trechmannite (AgAsS2) by ML-r²SCAN → hole effective mass 2.0 m_e
HfIrAl2 (Cmcm, orthorhombic) by ML-r²SCAN → enthalpy of formation -0.9 eV atom⁻¹